{"formula": "ZnCoSnSb₃", "sg": "Imm2", "case": "(001) surface", "xc": "ML-r²SCAN+rVV10", "surface formation energy [J m-2]": 0.75}
{"formula": "Sb₄(AsO₄)(PO₄)₃", "sg": "Cm", "case": "(001) surface", "xc": "ML-r²SCAN+rVV10", "surface formation energy [J m-2]": 0.36}